Task: estimate the ML-r2SCAN result for a pair of Si_Pt and Pt_Si antisite defects in trigonal Sr2MgPt3Si4 (P-3m1) (charge: 0).
Answer: formation energy of a close antisite pair 0.6 eV

Task: estimate the ML-r2SCAN result for a pair of Si_Te and Te_Si antisite defects in orthorhombic Sc7Si2Te2 (Imm2) (charge: 0).
Answer: formation energy of a close antisite pair 0.6 eV